{"compound": "non-crystalline Ga36S64", "method": "ML-HSE06", "remark": "a learned potential made the glass", "estimated band gap excluding tail states [eV]": 2.94}
{"compound": "Gd2MoO5", "space_group": "Cm, no. 8", "method": "ML-r2SCAN", "hole effective mass [m_e]": 4.0}
{"compound": "B2BaCaO8Te", "space_group": "Fmmm, no. 69", "method": "ML-r2SCAN", "enthalpy of formation [eV atom⁻¹]": -2.47}
{"compound": "omega-phase titanium", "system": "Pt in dilute solid solution", "method": "ML-r2SCAN", "enthalpy of solution from the pure element [eV]": -1.81}